These calculated values have been blurred a little, so none is exact

crystal & symmetry & system & method & remark & result \\
\hline
diamond cubic Si & Fd-3m & Ga on Si's site next to P on Si's site & approximate HSE06 & - & binding energy (positive if they attract) (between neutral defects) 1.71 eV \\
GaN & - & (Ge$_\text{Ga}$–Li$_\text{Ga}$) defect complex & approximate HSE06 & - & binding energy (positive if they attract) (Ge_Ga(+1) + Li_Ga(-2) → Ge_Ga–Li_Ga(-1)) 1.39 eV \\
alpha-Al$_2$O$_3$ & - & (C$_\text{Al}$–F$_\text{O}$) defect complex & approximate HSE06 & C_Al–F_O(-4) can rearrange into a lower defect; C_Al–F_O(-4) has rearranged away from the named sites; C_Al–F_O(-4) may not be converged; C_Al–F_O can rearrange into a lower defect; the host may rearrange around C_Al(-3) & binding energy (positive if they attract) (C_Al(-3) + F_O(-1) → C_Al–F_O(-4)) 5.81 eV \\
monoclinic HfO$_2$ & P2$_1$/c, no. 14 & (Sr$_\text{Hf}$–Sr$_\text{Hf}$) defect complex & approximate HSE06 & the host may rearrange around Sr_Hf–Sr_Hf(0); the host may rearrange around Sr_Hf(0) & binding energy (positive if they attract) (Sr_Hf(0) + Sr_Hf(0) → Sr_Hf–Sr_Hf(0)) 1.13 eV \\
cubic diamond (C) & - & (Si$_\text{C}$–H$_\text{i}$) defect complex & approximate HSE06 & - & binding energy (positive if they attract) (Fermi level at the valence band's top) 0.41 eV \\